Learned estimates of DFT results for materials that may not exist (not first-principles results).

Ti₃Ga₄In (#123)
functional: ML-r²SCAN
imaginary part of the dielectric constant due to interband transitions at 5 eV: 15.1

Ta3MoC3 (Cmcm)
functional: ML-r²SCAN
cohesive energy per atom: 7.91 eV/atom

Cs₄SnGe₂PbS₈ (#84)
functional: ML-r2SCAN shifted to the HSE06 gap
double refraction for 589 nm light: 0.084

Ti₂IrO₆ (#65)
functional: ML-r²SCAN
average volume per atom: 10.5 Å^3/atom